Machine-learning estimates for possibly hypothetical materials (not calculations)

We ran ML-DFT (r2SCAN) on Gd10Y3CrSe6S19 in P-3c1 and found that its predicted slope of the minimum direct gap vs. ln(V/V0) is 0.9 eV.
We ran ML-DFT (r2SCAN) on Na2Pt(CN)4 in I4/mcm and found that its cohesive energy Ec is 5.3 eV/atom.
When FeTe4 in #12 is calculated with ML-DFT (r2SCAN), the maximum magnetic moment on an individual atom is 2.8 μ_B.
When Zr3Ta3Nb3Al6Ru2 in #156 is calculated with ML-DFT (r2SCAN), the density of states at the Fermi level is 0.48 per eV per atom.